Machine-learning estimates, not calculations

- α-quartz silicon(IV) oxide (space group P3_221), Al–vacancy defect pair (Al_Si–V_Si): ML-estimated DFT-HSE06 (remark: shallow levels aren't counted) transition level below conduction band (+1/0) 6.98 eV
- carbon (space group Fd-3m), Cr–Fe defect pair (Cr_i–Fe_i): ML-DFT-HSE06 binding energy (positive if they attract) (Cr_i(+2) + Fe_i(+1) → Cr_i–Fe_i(+3)) -0.91 eV
- disilicon dinitride oxide (space group Cmc2_1), Cu–Na defect pair (Cu_Si–Na_Si): ML-estimated DFT-HSE06 (remark: shallow levels aren't counted) transition level above valence band (-5/-6) 4.7 eV
- ordered Hf0.5Zr0.5O2 (space group Pc), Re–vacancy defect pair (Re_Hf–V_O), ordered alloy: surrogate DFT-HSE06 (remark: shallow levels aren't counted) transition level above valence band (-3/-4) 5.46 eV
- monoclinic gallium sesquioxide, Ca–Si defect pair (Ca_Ga–Si_Ga): ML-DFT-HSE06 binding energy (positive if they attract) (Ca_Ga(0) + Si_Ga(+1) → Ca_Ga–Si_Ga(+1)) 0.33 eV
- HfSiO4 (space group I41/amd), Fe on Hf's site next to a vacancy of O: ML-predicted DFT-HSE06 binding energy (positive if they attract) (Fe_Hf(-1) + v_O(0) → Fe_Hf–v_O(-1)) 0.77 eV
- indium gallium zinc oxide (space group P2/m), P–Mn defect pair (P_O–Mn_i), ordered alloy: estimated DFT-HSE06 binding energy (positive if they attract) (P_O(+1) + Mn_i(+2) → P_O–Mn_i(+3)) 0.44 eV
- elemental silicon-I, Nb–Li defect pair (Nb_Si–Li_i): ML-DFT-HSE06 binding energy (positive if they attract) (Fermi level at mid-gap) -0.15 eV
- rutile tin(IV) oxide (space group P4_2/mnm), vacancy–Li defect pair (V_O–Li_i): ML-predicted DFT-HSE06 binding energy (positive if they attract) (v_O(+2) + Li_i(+1) → v_O–Li_i(+3)) -0.67 eV
- bixbyite yttrium sesquioxide, V_Y-mediated Sr_Y diffusion, q=-4: estimated DFT-r2SCAN migration barrier 2.59 eV
- wurtzite AlN (space group P63mc), Se on N's site next to Se on N's site: ML-estimated DFT-HSE06 (remark: shallow levels aren't counted) transition level above valence band (+1/0) 4.99 eV
- bixbyite In2O3 (space group Ia-3), Si on In's site next to Si on O's site: estimated DFT-HSE06 binding energy (positive if they attract) (Si_In(+1) + Si_O(+2) → Si_In–Si_O(+3)) 1.43 eV
- monoclinic zirconium(IV) oxide, Hf–Cu defect pair (Hf_Zr–Cu_i): ML-DFT-HSE06 binding energy (positive if they attract) (Hf_Zr(0) + Cu_i(+3) → Hf_Zr–Cu_i(+3)) 0.03 eV
- B4 zinc monoxide, Na–Ni defect pair (Na_Zn–Ni_i): surrogate DFT-HSE06 binding energy (positive if they attract) (Na_Zn(-1) + Ni_i(+1) → Na_Zn–Ni_i(0)) 0.88 eV
- magnesium monoxide (space group Fm-3m), I–K defect pair (I_O–K_i): estimated DFT-HSE06 binding energy (positive if they attract) (I_O(+2) + K_i(+1) → I_O–K_i(+3)) -0.53 eV
- CuAu-I ordered InGaAs2 (space group P-4m2), C on Ga's site next to Si on In's site, an ordered alloy: ML-predicted DFT-HSE06 binding energy (positive if they attract) (between neutral defects) -0.28 eV
- molybdenite (moly disulfide) (space group P6_3/mmc), P–Cr defect pair (P_S–Cr_i): surrogate DFT-HSE06 binding energy (positive if they attract) (P_S(-1) + Cr_i(+2) → P_S–Cr_i(+1)) 1.19 eV
- m-hafnium(IV) oxide, P–Fe defect pair (P_Hf–Fe_i): ML-estimated DFT-HSE06 binding energy (positive if they attract) (Fermi level at the conduction band's bottom) 1.28 eV
- rutile TiO2 (space group P42/mnm), Ge on Ti's site next to Li on Ti's site: ML-estimated DFT-HSE06 binding energy (positive if they attract) (Ge_Ti(0) + Li_Ti(-1) → Ge_Ti–Li_Ti(-1)) 0.13 eV
- tetragonal germanium(IV) oxide, Li–Mn defect pair (Li_Ge–Mn_i): estimated DFT-HSE06 (remark: shallow levels aren't counted) transition level above valence band (-1/-2) 3.74 eV
- wurtzite gallium mononitride (space group P6_3mc), Cl–Ti defect pair (Cl_N–Ti_Ga): ML-DFT-HSE06 binding energy (positive if they attract) (Fermi level at the conduction band's bottom) 0.54 eV
- zincblende zinc telluride, diffusion of interstitial Ge, q=0: ML-estimated DFT-r2SCAN migration barrier 0.57 eV
- sphalerite-type cadmium(II) telluride, Cl–Sn defect pair (Cl_Te–Sn_Cd): ML-predicted DFT-HSE06 binding energy (positive if they attract) (Cl_Te(+1) + Sn_Cd(0) → Cl_Te–Sn_Cd(+1)) 0.67 eV
- cubic gallium monoarsenide, Cu–N defect pair (Cu_Ga–N_i): ML-estimated DFT-HSE06 (remark: shallow levels aren't counted) transition level above valence band (-1/-2) 1.09 eV
- beta-Si3N4 (space group P63/m), Sc on Si's site next to interstitial C: estimated DFT-HSE06 (remark: shallow levels aren't counted) transition level above valence band (0/-1) 2.72 eV
- alpha-aluminum(III) oxide (space group R-3c), Si–Te defect pair (Si_O–Te_O): ML-estimated DFT-HSE06 (remark: shallow levels aren't counted) transition level above valence band (+4/+2) 2.29 eV
- 2H-WSe2 (space group P63/mmc), Al on W's site next to In on W's site: ML-predicted DFT-HSE06 binding energy (positive if they attract) (Al_W(-2) + In_W(-1) → Al_W–In_W(-3)) -0.49 eV
- zincblende gallium monophosphide, Ba–S defect pair (Ba_Ga–S_P): ML-predicted DFT-HSE06 (remark: shallow levels aren't counted) transition level below conduction band (+1/0) 2.08 eV
- ZrSiO4 (space group I41/amd), Ge migration by the interstitial mechanism, zircon-type, charge +4: estimated DFT-r2SCAN migration barrier 1.23 eV
- ZB indium monophosphide, Y–Co defect pair (Y_In–Co_i): ML-DFT-HSE06 binding energy (positive if they attract) (Y_In(0) + Co_i(+2) → Y_In–Co_i(+2)) 0.13 eV
- c-boron nitride, Y–O defect pair (Y_B–O_i): estimated DFT-HSE06 (remark: shallow levels aren't counted) transition level above valence band (0/-2) 4.07 eV
- C54 titanium disilicide, V_Ti-mediated Bi_Ti diffusion: ML-predicted DFT-r2SCAN migration barrier 4.23 eV